# Neural-network predictions (not calculations)

Task: estimate the ML-r2SCAN meta-GGA result for Cu16In7RhO32 (C2).
Answer: predicted smallest direct gap 0.35 eV

Task: estimate the ML-r2SCANh result for Cd$_8$Al$_8$BiAs$_7$S$_8$ (No. 2).
Answer: predicted smallest direct gap 1.85 eV

Q: What does ML-HSE06 hybrid DFT give for rhombohedral TlLa6OsI12 (R-3, #148)?
A: The predicted smallest direct gap is 0.67 eV.

Q: What does ML-HSE06+D3 give for Y$_4$BeTe$_7$ (No. 164)?
A: The predicted smallest direct gap is 1.48 eV.

Task: estimate the ML-r2SCAN+rVV10 result for YTeSe (No. 12).
Answer: predicted smallest direct gap 1.15 eV

Task: estimate the ML-HSE06 hybrid DFT result for YOF (No. 166).
Answer: predicted smallest direct gap 6.80 eV

Q: What does ML-HSE06 hybrid DFT give for CrGe(PO$_4$)$_2$ (No. 9)?
A: The predicted smallest direct gap is 3.21 eV.

Q: What does ML-HSE06 hybrid DFT give for C$_{11}$H$_9$BrP$_4$S (No. 7)?
A: The predicted smallest direct gap is 3.51 eV.

Q: What does ML-r2SCAN+rVV10 give for PbSn$_7$O$_{16}$ (No. 52)?
A: The predicted smallest direct gap is 1.34 eV.

Task: estimate the ML-r2SCAN meta-GGA result for Ca$_6$LaVSe$_5$O$_5$ (No. 5).
Answer: predicted smallest direct gap 1.14 eV

Q: What does ML-HSE06 hybrid DFT give for GeIrTe (No. 14)?
A: The predicted smallest direct gap is 1.43 eV.

Q: What does ML-r2SCAN meta-GGA give for BaLaFe2O5 (Pbam)?
A: The predicted smallest direct gap is 0.61 eV.